Rough figures, taken from calculations and perturbed at random

When a defect pair of a Zr atom occupying an Al lattice site and a Hf atom occupying an Al lattice site in corundum (Al2O3) is calculated with approximate DFT-HSE06, the E_b (> 0 is attractive) for Hf_Al^{×} + Zr_Al^{×} ⇌ (Hf_Al–Zr_Al)^{×} is 2.16 eV.

When a defect pair of a N atom occupying an O lattice site and an Al atom occupying a Hf lattice site in monoclinic HfO4Zr (space group Pc, no. 7) (alloy in an ordered configuration) is calculated with approximate DFT-HSE06, the E_b (> 0 is attractive) for Fermi level at the conduction band minimum is -0.22 eV.

When a defect pair of a C-site vacancy and a F atom occupying a C lattice site in 4H-CSi (space group P63mc, no. 186) is calculated with approximate DFT-HSE06, the E_b (> 0 is attractive) for F_C^{•} + V_C^{••} ⇌ (F_C–V_C)^{•••} is 0.17 eV.

We ran approximate DFT-HSE06 on a defect pair of a Zr atom occupying a Hf lattice site and a La atom occupying a Hf lattice site in orthorhombic HfO2 (space group Pca21, no. 29) (remark: the host may rearrange around La_Hf–Zr_Hf(+2); the host may rearrange around La_Hf(+2)) and found that its E_b (> 0 is attractive) for La_Hf^{••} + Zr_Hf^{×} ⇌ (La_Hf–Zr_Hf)^{••} is 0.15 eV.

We ran approximate DFT-HSE06 on a defect pair of a Hf-site vacancy and a F atom occupying an O lattice site in zircon-type HfO4Si and found that its E_b (> 0 is attractive) for neutral pair from neutral constituents is 6.47 eV.

We ran approximate DFT-HSE06 on a defect pair of a Li atom occupying a Ga lattice site and a Ca atom occupying a Ga lattice site in GaN (remark: the host may rearrange around Ca_Ga–Li_Ga(+1)) and found that its E_b (> 0 is attractive) for Ca_Ga^{×} + Li_Ga^{•} ⇌ (Ca_Ga–Li_Ga)^{•} is 1.34 eV.

We ran approximate DFT-HSE06 on a defect pair of Li in an interstitial position and a Mg atom occupying a Si lattice site in α-quartz O2Si (space group P3221, no. 154) (remark: the host may rearrange around Mg_Si(0)) and found that its E_b (> 0 is attractive) for neutral pair from neutral constituents is 7.07 eV.

We ran approximate DFT-HSE06 on a defect pair of C in an interstitial position and a substitutional N atom in Si and found that its E_b (> 0 is attractive) for Fermi level in the middle of the gap is 3.44 eV.

When a defect pair of a La-site vacancy and a Sr atom occupying a La lattice site in hexagonal La2O3 (space group P-3m1, no. 164) is calculated with approximate DFT-HSE06, the E_b (> 0 is attractive) for Sr_La′ + V_La′′′ ⇌ (Sr_La–V_La)′′′′ is -0.45 eV.

We ran approximate DFT-HSE06 on a defect pair of a Zn-site vacancy and an Al atom occupying a Ga lattice site in monoclinic GaInO4Zn (space group P2/m, no. 10) (alloy in an ordered configuration) (remark: Al_Ga–v_Zn can rearrange into a lower defect) and found that its E_b (> 0 is attractive) for Al_Ga^{×} + V_Zn′′ ⇌ (Al_Ga–V_Zn)′′ is 0.15 eV.

We ran approximate DFT-HSE06 on a defect pair of a C atom occupying a P lattice site and a C atom occupying a P lattice site in InP (remark: the host may rearrange around C_P–C_P(0)) and found that its E_b (> 0 is attractive) for neutral pair from neutral constituents is 1.04 eV.

We ran approximate DFT-HSE06 on a defect pair of a substitutional Si atom and a substitutional C atom in Ge and found that its E_b (> 0 is attractive) for Fermi level at the valence band maximum is 0.39 eV.

When a defect pair of a substitutional O atom and a substitutional O atom in diamond (C) is calculated with approximate DFT-HSE06, the E_b (> 0 is attractive) for O_C^{×} + O_C^{×} ⇌ (O_C–O_C)^{×} is 4.91 eV.

When a vacancy of O next to interstitial H in cubic Sc2O3 (space group Ia-3) is calculated with approximate DFT-HSE06, the E_b (> 0 is attractive) for V_O^{×} + H_i′ ⇌ (V_O–H_i)′ is -0.09 eV.

When a defect pair of a Zn atom occupying an In lattice site and a Si atom occupying an In lattice site in bixbyite In2O3 (space group Ia-3, no. 206) is calculated with approximate DFT-HSE06, the E_b (> 0 is attractive) for Si_In^{•} + Zn_In^{×} ⇌ (Si_In–Zn_In)^{•} is 0.7 eV.

We ran approximate DFT-HSE06 on As on Si's site next to interstitial H in zinc-blende SiGe (space group F-43m) (an ordered alloy) (remark: As_Si–H_i(0) can rearrange into a lower defect; As_Si–H_i can rearrange into a lower defect) and found that its E_b (> 0 is attractive) for neutral pair from neutral constituents is 1.37 eV.